Machine-learning estimates for known or invented materials

With ML-r2SCAN meta-GGA, we obtain for Mn2O(PO4) in C2/c a hole effective mass along [001] of 1.3 mₑ.
Calculations on Gd4TiNiBi4O15 in P-1 with ML-r²SCAN+U yield a hole effective mass along [001] of 5 mₑ.